Rough figures, taken from calculations and perturbed at random

formula & space group & case & theory & transition level above valence band (+2/+1) [eV] \\
\hline
monoclinic HfO2 & P21/c & W on Hf's site & approximate HSE06 & 2.84 \\